PbF2(110) with a CuPd(110) overlayer; ML-r2SCAN+rVV10 with HSE06 band edges; Schottky barrier height for electrons: 2.7 eV
La-terminated La2SiO5(010) with a Bi(0001) overlayer; ML-r2SCAN+rVV10 with HSE06 band edges; Schottky barrier height for electrons: 2.9 eV